Estimated by a model fitted to DFT

hexagonal NbSe2 (0001) on an orthorhombic ZnSiN2 (100) substrate; estimated r2SCAN+rVV10 (remark: this method failed a lab check: work of separation); work of separation 0.83 J/m²
tetragonal Pd4S (110) on a hexagonal Zn (0001) substrate; estimated r2SCAN+rVV10; work of separation 3.19 J/m²